Source of all values: a machine-learned model estimating the named method's output, not calculations or measurements. Some random noise has been added.

ML-DFT (r2SCAN) | a single Al atom replacing Si located at the Si (110)/LaIr2 boundary (remark: an idealized interface) | best-site segregation energy | about -1.3 eV
In the case of a dopant-vacancy complex of composition Se3V in diamond-cubic Ge with an extra B atom between lattice sites attached (remark: all defects neutral), the interstitial trapping energy from ML-hybrid DFT (HSE06) is 1.1 eV.
Evaluating the binding energy (positive if they attract) (between neutral defects) for the Mn–Co complex (Mn(i)–Co(Ge)) in zinc blende Si0.5Ge0.5 (F-43m, an ordered alloy) with ML-hybrid DFT (HSE06) gives 2.0 eV.
According to ML-hybrid DFT (HSE06), the interstitial detachment energy (cost of moving the added interstitial far from the cluster, all species neutral) for a complex of one vacancy and two Be on adjoining lattice sites in germanium after capturing an interstitial W atom equals 2.7 eV.
Note that the ML-DFT (r2SCAN) interfacial dopant segregation energy for one Sc atom in an interstitial position at an interface site in the Nb5Si3 (relaxed from COD 1528784)/SiGe (001) stack (remark: an idealized interface) is -2.4 eV.
System: a single Sc interstitial at the plane of contact between NiZn and Si (001) (remark: an idealized interface); functional: ML-DFT (r2SCAN); segregation energy (minimum dopant energy over interface sites minus its energy within the semiconductor): -2.6 eV.
For the binding energy E_b for neutral defects (> 0 is attractive) of a nearest-neighbor Cl_Si–B_i pair in diamond cubic Si, ML-hybrid DFT (HSE06) yields about 4.0 eV.
We report the ML-hybrid DFT (HSE06) binding energy for neutral defects (energy released on pairing) for the zirconium–cobalt complex (Zr_{Si}–Co_{i}) in elemental silicon (Si) as 1.8 eV.
For interstitial Cr next to interstitial Mn in rutile SnO2 (P42/mnm), the binding energy of the complex (energy released on pairing) for neutral defects at the ML-hybrid DFT (HSE06) level of theory is 0.68 eV.
